Crystal & Space group & Case & Functional & Remark & Midgap formation energy [eV] \\
\hline
orthorhombic disilicon dinitride oxide (Si2ON2) & Cmc21, orthorhombic & C dopant on a N site (C_N), under the most favorable growth conditions for the defect & ML-r²SCAN with HSE06 band edges & further charges may be stable & 1.45 \\